Estimated by a model fitted to DFT

[ML-HSE06] HfO2 (hafnia) (Pca21), indium on the hafnium site adjacent to silicon on the hafnium site: binding energy (isolated defects minus complex) for (In_Hf-Si_Hf)²⁻ from In_Hf¹⁻ + Si_Hf¹⁻ = 0.12 eV
[ML-estimated HSE06] cubic boron nitride, beryllium on the boron site adjacent to strontium on the boron site: binding energy (isolated defects minus complex) for (Be_B-Sr_B)⁰ from Be_B¹⁻ + Sr_B¹⁺ = 1.15 eV
[ML-HSE06] monoclinic gallium(III) oxide, arsenic on the oxygen site adjacent to interstitial oxygen (remark: shallow levels aren't counted): Ec − ε(4+/3+) = 3.15 eV
[ML-estimated HSE06] CuAu-I ordered GaInAs2 (P-4m2), lithium on the indium site adjacent to tellurium on the arsenic site, ordered mixed crystal: binding energy (isolated defects minus complex) for neutral pair from neutral constituents = 1.33 eV
[ML-estimated r²SCAN] diamond-cubic carbon, yttrium–vacancy pair moving on the carbon sublattice, q = +1: migration barrier = 10.12 eV
[estimated HSE06] cubic yttria (Ia-3), iron on the yttrium site adjacent to tin on the yttrium site (remark: shallow levels aren't counted): ε(2+/1+) − Ev = 0.81 eV
[ML-r²SCAN] Pt (platinum), interstitial helium (He_i) diffusion: migration barrier = 0.55 eV
[ML-HSE06] 4H-silicon carbide, niobium–vacancy pair moving on the carbon sublattice, q = -1: migration barrier = 4.41 eV
[ML-HSE06] AlN (aluminum nitride), arsenic on the nitrogen site adjacent to magnesium on the aluminum site (remark: shallow levels aren't counted): Ec − ε(2+/1+) = 4.57 eV
[ML-predicted HSE06] GaN (gallium nitride), germanium on the gallium site adjacent to molybdenum on the gallium site: binding energy (isolated defects minus complex) for (Ge_Ga-Mo_Ga)¹⁺ from Ge_Ga¹⁺ + Mo_Ga⁰ = 0.06 eV
[surrogate HSE06] rutile germania, potassium on the germanium site adjacent to antimony on the germanium site: binding energy (isolated defects minus complex) for (K_Ge-Sb_Ge)¹⁻ from K_Ge²⁻ + Sb_Ge¹⁺ = 0.89 eV
[ML-estimated HSE06] bixbyite indium(III) oxide, scandium on the indium site adjacent to an interstitial nickel atom (remark: shallow levels aren't counted): ε(1+/0) − Ev = 2.46 eV
[surrogate HSE06] MgO (magnesium oxide), calcium on the magnesium site adjacent to fluorine on the oxygen site: binding energy (isolated defects minus complex) for (Ca_Mg-F_O)¹⁺ from Ca_Mg⁰ + F_O¹⁺ = 0.09 eV
[ML-predicted HSE06] alpha-quartz SiO2 (P3221), interstitial F next to interstitial Na (remark: shallow levels aren't counted): Ec − ε(1+/0) = 6.89 eV
[ML-r²SCAN] GaSb (gallium antimonide), interstitial molybdenum (Mo_i) diffusion, q = +3: migration barrier = 1.52 eV
[surrogate HSE06] zinc-blende GaAs (F-43m), Ga on As's site next to K on Ga's site (remark: shallow levels aren't counted): ε(1-/2-) − Ev = 0.83 eV